Properties predicted by machine learning for real and hypothetical materials:

When RhSnAl [Imma] is calculated with ML-DFT-r2SCAN, the hyperbolic window width is 0.000 eV. We ran ML-DFT-r2SCAN on SAs3 [Pmm2, no. 25] and found that its hyperbolic window width is 0.697 eV. When Ti2AlZn2Pd2 [P-4m2] is calculated with ML-DFT-r2SCAN, the hyperbolic window width is 0.000 eV. When GaTi2Ir4 [I4/mmm, no. 139] is calculated with ML-DFT-r2SCAN, the hyperbolic window width is 0.015 eV. When YTlNi4HgAu2 [P4] is calculated with ML-DFT-r2SCAN, the hyperbolic window width is 0.000 eV. When LaSc3BiAu [P2_1/m, no. 11] is calculated with ML-DFT-r2SCAN, the hyperbolic window width is 0.000 eV. We ran ML-DFT-r2SCAN on La10Cu4As12Pt11 [P1] and found that its hyperbolic window width is 0.000 eV. We ran ML-DFT-r2SCAN on ThHgPO [P4/nmm, no. 129] and found that its hyperbolic window width is 0.068 eV. We ran ML-DFT-r2SCAN on Sc4NiO [C2/c, no. 15] and found that its hyperbolic window width is 0.000 eV. We ran ML-DFT-r2SCAN on YSc4UV4Zn4 [P-6m2, no. 187] and found that its hyperbolic window width is 0.000 eV. When MnIr3 [P-6m2, no. 187] is calculated with ML-DFT-r2SCAN, the hyperbolic window width is 0.000 eV. When NaSr2Au4 [Cmmm, no. 65] is calculated with ML-DFT-r2SCAN, the hyperbolic window width is 0.000 eV. We ran ML-DFT-r2SCAN on La4Ni5Au2 [P2/m, no. 10] and found that its hyperbolic window width is 0.000 eV. When SiRb2 [P6_3/mmc, no. 194] is calculated with ML-DFT-r2SCAN, the hyperbolic window width is 0.119 eV. We ran ML-r²SCAN+rVV10 on GaBiP [Cc, no. 9] and found that its hyperbolic window width is 0.739 eV. We ran ML-DFT-r2SCAN on CaFeIrRh2 [I-4m2] and found that its hyperbolic window width is 0.000 eV. When Hf2BiSb [P63/mmc] is calculated with ML-DFT-r2SCAN, the hyperbolic window width is 0.000 eV. When Hf4C2SbS [P-6m2, no. 187] is calculated with ML-DFT-r2SCAN, the hyperbolic window width is 0.000 eV. We ran ML-DFT-r2SCAN on YCo2B2 [Fddd, no. 70] and found that its hyperbolic window width is 0.000 eV. When CaZn2Bi2 [I4/mmm, no. 139] is calculated with ML-DFT-r2SCAN, the hyperbolic window width is 0.664 eV. We ran ML-DFT-r2SCAN on La10Ga2BiSb3 [P4mm, no. 99] and found that its hyperbolic window width is 0.000 eV. When Mg4Ag5Cd [P4/mmm] is calculated with ML-DFT-r2SCAN, the hyperbolic window width is 0.000 eV. When Ba2ZnAs3 [Pmm2, no. 25] is calculated with ML-r²SCAN+rVV10, the hyperbolic window width is 0.006 eV. When Sr3AgGa2 [Cmmm, no. 65] is calculated with ML-DFT-r2SCAN, the hyperbolic window width is 0.000 eV. We ran ML-DFT-r2SCAN on Sc2MgSeC [P4/mmm, no. 123] and found that its hyperbolic window width is 0.000 eV. We ran ML-r²SCAN+rVV10 on Ba2AgPb3 [Pmm2, no. 25] and found that its hyperbolic window width is 0.000 eV. We ran ML-DFT-r2SCAN on Tb2Ni5C3 [P4/mbm, no. 127] and found that its hyperbolic window width is 0.000 eV. When Hf4TeN2 [Cmcm, no. 63] is calculated with ML-DFT-r2SCAN, the hyperbolic window width is 0.000 eV. We ran ML-DFT-r2SCAN on CaSi6In6 [Immm, no. 71] and found that its hyperbolic window width is 0.000 eV. We ran ML-DFT-r2SCAN on HfAu2 [P6/mmm, no. 191] and found that its hyperbolic window width is 0.000 eV. When Pd4Cu4In [I4/mmm, no. 139] is calculated with ML-DFT-r2SCAN, the hyperbolic window width is 0.000 eV. We ran ML-DFT-r2SCAN on Ca5LaIrPd4 [I4/mcm, no. 140] and found that its hyperbolic window width is 0.000 eV.